Estimates, from a fitted model

# ML-estimated static dielectric constant; ML-estimated Debye temperature [kelvin]
Cr2CdPb2S6 is 26.9, 230
NbO6Sr2Tb is 28.9, 440
Na2Te2O7 is 10.5, 400
RbEuLiNbO5 is 17.3, 350
Na0.99Ag0.01MnGe2O6 is 9.4, 450
SmFeS3 (Pnma) is 23.0, 310
RhPO4 is 6.8, 490
Ca0.9Cd0.1O is 12.7, 580
PbSn0.62Ti0.38O3 (P4mm) is 668, 310
ErBaO3 is 23.7, 350
C3ClF2 is 3.32, 210
La0.5Y0.5N is 90, 440
LaSc7O12 is 20.1, 630
Sr2Lu2HfO7 is 21.6, 410
Ba0.1Mg0.9Se is 12.9, 290
Na2BaCr2O8 is 9.6, 340
NaBr0.08Cl0.92 is 5.9, 300
TaBiPdO6 is 39.4, 350
Sr2GdTaO6 is 28.4, 410
Ba2AlTaO6 is 19.4, 480
RbSC0.95B0.05N is 6.2, 160
TeBr4 is 8.7, 110
LiMg0.87Zn0.13PO4 is 7.2, 670
Mg2Tb2S5 is 14.7, 310